# Values estimated by a neural network for real and hypothetical materials (not simulated directly)

Formula; Space group; Case; Theory; Remark; Result
LuHI₂(101̄0) slab; P31m, #157; from the bulk band edges; ML-HSE06; -; E_vac − E_VBM 6.5 eV
SrDyAl6Cu2; Immm; -; ML-r2SCAN; -; bulk resistivity at room temperature 17 μΩ-cm
Pt₂Tc₃Al₆Ca₅; Pm, #6; -; ML-r2SCAN; -; estimated energy gap 0.0 eV
AlGe2Te2RhO; P-3; -; ML-HSE06; -; estimated energy gap 0.3 eV
CeSr₉CsTeAs₄S₁₆; P1̄, #2; -; ML-r2SCAN+rVV10; -; effective mass of holes 28 m_0
Zn₂AgNiLa; Pmn2₁, #31; -; ML-r2SCAN; -; free-carrier plasma frequency 4.0 eV
Pd₂ZrCuO₇; C2, #5; T = 300 K; ML-r2SCAN; -; lattice thermal conductivity κ_pure of isotopically pure material 7 W/(m K)
CdSe; P6₃mc, #186; arsenic-on-selenium substitution; ML-HSE06; further charges may be stable; E(+/0) - E_VBM 0.2 eV
Nb₂FeTe₄(0001) slab; P6̄m2, #187; -; ML-r2SCAN; -; electron work function 4.3 eV
C₁₂H₁₂Cu₂O₄S₄; P2₁/c, #14; -; ML-r2SCAN+rVV10; -; shear modulus 8 GPa
ML α-In₂Se₃ (octahedral In down) on a Zr(0001) electrode; -; -; ML-r2SCAN+rVV10 with HSE06 band edges; this method failed a lab check; ΦBn 0.4 eV
amorphous ZnOxNy (O:N = 40:60); -; -; ML-r2SCAN+rVV10; a learned potential made the glass; modulus of elasticity in tension 88 GPa
Zn₂Pd₅Sc(001) slab; I4/mmm, #139; -; ML-r2SCAN; -; electron work function 4.3 eV
U₂Rb₂KSb₅S₁₃; Amm2, #38; -; ML-r2SCAN+rVV10; -; electron effective mass 6 m_0
InP/ZnTe₀.₈₇₅Se₀.₁₂₅ grown on Al₀.₀₆₂₅Ga₀.₉₃₇₅Sb(001); -; -; ML-HSE06+SOC; this method failed a lab check; ΔEc (ZnSe₀.₁₂₅Te₀.₈₇₅ relative to InP) 0.9 eV
NbHo₃O₇; Pc, #7; -; ML-r2SCAN; -; electron effective mass 3 m_0
LuCs₃F₆; I4/m, #87; -; ML-HSE06; -; estimated energy gap 7.5 eV
amorphous Si82Y18 oxynitride with 34% N; -; -; ML-r2SCAN; a learned potential made the glass; estimated band gap including tail states 3.6 eV
Al₈Os₈Ru₈Ti₆CsAs₂; P4/mmm, #123; -; ML-r2SCAN; -; estimated energy gap 0.0 eV
AlInSb₂; I4̄2d, #122; germanium-on-indium substitution; ML-r2SCAN+rVV10 with HSE06 band edges; further charges may be stable; E(+/0) - E_VBM 1.0 eV
amorphous Hf61P39 oxide; -; -; ML-r2SCAN+rVV10; a learned potential made the glass; modulus of elasticity in tension 90 GPa
Ga₄Al₂Si₂Ge₄O₂₁; Fd3̄m, #227; -; ML-HSE06; -; estimated energy gap 5.1 eV
β-Al₀.₂₅In₀.₂₅Ga₁.₅O₃/β-Ga₁.₂₅Al₀.₇₅O₃ grown on β-Al₀.₂₅Lu₁.₇₅O₃(010); -; -; an ML model of a dielectric-dependent hybrid+SOC; this method failed a lab check; ΔEv (β-Al₀.₂₅In₀.₂₅Ga₁.₅O₃ relative to β-Al₀.₇₅Ga₁.₂₅O₃) 0.0 eV
Pt₃Sn(111) coating on B₂O₃(011̄1); -; -; ML-r2SCAN+rVV10 with HSE06 band edges; -; ΦBn 3.8 eV
Ir; Fm3̄m, #225; germanium dissolved at low concentration; ML-r2SCAN; -; E_sol relative to the pure solute element 0.5 eV
La₀.₅Y₀.₅Ga₀.₂₅Sc₀.₇₅O₃/LaScO₃ grown on LSAT(001); -; -; an ML model of a dielectric-dependent hybrid+SOC; this method failed a lab check; ΔEv (La₀.₅Y₀.₅Ga₀.₂₅Sc₀.₇₅O₃ relative to LaScO₃) -0.1 eV
PtSi/ZnO(0001̄) Schottky junction; -; -; ML-r2SCAN with HSE06 band edges; this method failed a lab check; ΦBn 0.3 eV
MgNiRuP2; I-4m2; -; ML-r2SCAN; -; estimated energy gap 0.0 eV
β-Al₀.₂₅In₀.₅Ga₁.₂₅O₃/β-Al₁.₅In₀.₂₅Ga₀.₂₅O₃ grown on β-Al₀.₂₅Ga₁.₇₅O₃(2̄01); -; -; an ML model of a dielectric-dependent hybrid+SOC; this method failed a lab check; ΔEc (β-Al₁.₅In₀.₂₅Ga₀.₂₅O₃ relative to β-Al₀.₂₅In₀.₅Ga₁.₂₅O₃) 1.1 eV
YNa₂CsSi₆O₁₅; Imma, #74; aluminum-on-silicon substitution; ML-DD-RSH-CAM; further charges may be stable; E(0/-) - E_VBM 3.6 eV
PbPt₂Al₉Sc₆Mg; C2/m, #12; -; ML-r2SCAN; -; shear modulus 62 GPa
NaEuAsS4; P-1; S vacancy; ML-DD-RSH-CAM; further charges may be stable; E(+/0) - E_VBM 0.9 eV